formula	functional	remark	mass density (ρ) [g/cm³]
TaSiO$_{x}$ glass (Ta:Si = 85:15)	ML-r2SCAN+rVV10	a learned potential made the glass	6.69
amorphous Hf62Si26Nb12 oxide	ML-r2SCAN+rVV10	a learned potential made the glass	6.81
silicon hafnium oxide glass (Hf/(Si+Hf) = 0.11)	ML-r2SCAN+rVV10	a learned potential made the glass	2.83
amorphous La57Si27Hf12Al4 oxide	ML-r2SCAN+rVV10	a learned potential made the glass	5.70
amorphous Pb62C28Nb10 oxide	ML-r2SCAN+rVV10	a learned potential made the glass	6.94
glassy Zr–Sr–B (78 at.% Zr, 15 at.% Sr and 7 at.% B)	ML-r²SCAN	a learned potential made the glass	5.49
Si$_{0.61}$Mg$_{0.3}$Ta$_{0.09}$O$_{x}$ glass	ML-r2SCAN+rVV10	a learned potential made the glass	3.15
Ga–Ge–Te–Se glass (12 at.% Ga, 21 at.% Ge, 29 at.% Te and 38 at.% Se)	ML-r2SCAN+rVV10	a learned potential made the glass	4.90